Surrogate-model predictions

{"formula": "rhombohedral yttrium oxide fluoride", "sg": "#166", "case": "P diffusing interstitially, 1+ charge state", "xc": "ML-predicted HSE", "migration barrier [eV]": 1.24}
{"formula": "ZnSe (zinc monoselenide)", "case": "Ta diffusing interstitially, 1+ charge state", "xc": "estimated r²SCAN", "migration barrier [eV]": 1.17}
{"formula": "Al2O3", "sg": "R-3c", "case": "Fe migration by the interstitial mechanism, corundum, charge +1", "xc": "ML-estimated r²SCAN", "migration barrier [eV]": 2.57}
{"formula": "rhombohedral lithium metatantalate", "sg": "#161", "case": "Ru diffusing interstitially, 2+ charge state", "xc": "ML-r²SCAN", "migration barrier [eV]": 2.31}
{"formula": "rutile titanium(IV) oxide", "sg": "#136", "case": "Mn diffusing interstitially, 3+ charge state", "xc": "ML-r²SCAN", "migration barrier [eV]": 1.04}
{"formula": "orthorhombic disilicon dinitride oxide", "sg": "#36", "case": "Cd diffusing interstitially, 2+ charge state", "xc": "surrogate r²SCAN", "migration barrier [eV]": 0.76}
{"formula": "zinc-blende boron monoarsenide", "sg": "#216", "case": "vacancy-assisted diffusion of substitutional Hf on B sites, 1+ charge state", "xc": "ML-estimated r²SCAN", "migration barrier [eV]": 4.05}
{"formula": "InP (indium monophosphide)", "case": "Ni diffusing interstitially, neutral charge state", "xc": "surrogate HSE", "migration barrier [eV]": 0.71}